Surrogate-model predictions

film of cubic YSe (100) on rhombohedral MoS₂ (0001)
functional: ML-predicted r²SCAN+rVV10
remark: this method failed a lab check: work of separation
work of separation (WoS): 0.9 J m-2

Pm-3m RuAl(111) on P-3m1 CaZn2As2(0001)
functional: ML-predicted r²SCAN+rVV10
remark: this method failed a lab check: work of separation
work of separation (WoS): 3.47 J m-2

P-6m2 ZrTe(10-11) on P4mm PbTiO3(100)
functional: ML-predicted r²SCAN+rVV10
remark: this method failed a lab check: work of separation
work of separation (WoS): 2.12 J m-2

Y(0001) on TiC(001) (rock salt structure)
functional: ML-predicted r²SCAN+rVV10
remark: this method has passed no lab check, and failed one on pairs that react
interfacial cleavage energy: 2.75 J m-2

film of fcc Pt (111) on rhombohedral RbHoSe₂ (112̄0)
functional: ML-predicted r²SCAN+rVV10
remark: this method failed a lab check: work of separation
work of separation (WoS): 1.59 J m-2

film of β-K₂SO₄ (001) on rhombohedral AgScO₂ (011̄2)
functional: ML-predicted r²SCAN+rVV10
work of separation (WoS): 0.47 J m-2

I4/mmm WSi2(101) on Pm-3m Ni3Si(111)
functional: ML-predicted r²SCAN+rVV10
work of separation (WoS): 4.12 J m-2

film of cubic BaMoO₃ (100) on orthorhombic SrSnO₃ (010)
functional: ML-predicted r²SCAN+rVV10
remark: this method failed a lab check: work of separation
work of separation (WoS): 2.99 J m-2

film of cubic LaZn (100) on cubic YbHg (100)
functional: ML-predicted r²SCAN+rVV10
work of separation (WoS): 2.49 J m-2

film of β′-TaRu (110) on fcc Pt (100)
functional: ML-predicted r²SCAN+rVV10
work of separation (WoS): 6.38 J m-2

film of monoclinic TaAs₂ (101̄) on tetragonal InBi (001)
functional: ML-predicted r²SCAN+rVV10
work of separation (WoS): 0.62 J m-2

film of tetragonal Mn₂Au (110) on cubic TiN (100)
functional: ML-predicted r²SCAN+rVV10
work of separation (WoS): 1.55 J m-2

film of cubic HoTe (100) on hexagonal Co (0001)
functional: ML-predicted r²SCAN+rVV10
work of separation (WoS): 2.14 J m-2

film of cubic TbHg (110) on monoclinic Lu₂WO₆ (100)
functional: ML-predicted r²SCAN+rVV10
remark: this method failed a lab check: work of separation
work of separation (WoS): 1.96 J m-2

film of cubic TiC (100) on cubic BaO (100)
functional: ML-predicted r²SCAN+rVV10
remark: this method failed a lab check: work of separation
work of separation (WoS): 0.79 J m-2

film of cubic TmAu (110) on orthorhombic Cu₂GeTe₃ (121)
functional: ML-predicted r²SCAN+rVV10
work of separation (WoS): 1.82 J m-2